Surrogate-model predictions

At the surrogate r2SCAN+rVV10 level, rhombohedral SrSn2As2(0001)/monoclinic PbTi3O7(001) (remark: this method failed a lab check: work of separation) shows a work of separation of 0.49 J/m².

According to surrogate r2SCAN+rVV10, Ru(0001) deposited on W-ended WC(0001) (remark: this method has passed no lab check, and failed one on pairs that react) has a work of separation of 6.07 J/m².

According to surrogate r2SCAN+rVV10, orthorhombic Ru2Si(001)/tetragonal NbAs(103) has a work of separation of 2.98 J/m².

According to surrogate r2SCAN+rVV10, TiAl(101) deposited on TaN-ended tungsten carbide-type TaN(10−11) (remark: this method has passed no lab check, and failed one on pairs that react) has a work of separation of 3.82 J/m².